Learned estimates of DFT results.

ML-HSE predicts that arsenic on the aluminum site in GaAl2As3 (Cc) (remark: further charges may be stable) has a (0/1+) defect level above the top of the valence band of 1.09 eV.
ML-r2SCAN+rVV10 with HSE06 band edges gives oxygen substituting for arsenic in Si3Sn4As9C2 (P-1) (remark: further charges may be stable) a (0/1+) defect level above the top of the valence band of 0.24 eV.